1. P6/mmm NbB2(0001) on Pnma InSbS3(001): ML-r²SCAN+rVV10 (remark: this method failed a lab check) work of separation 2.8 J/m²
2. cubic Ca (111) on a hexagonal FeSn (0001) substrate: ML-r²SCAN+rVV10 (remark: this method failed a lab check) work of separation 2.5 J/m²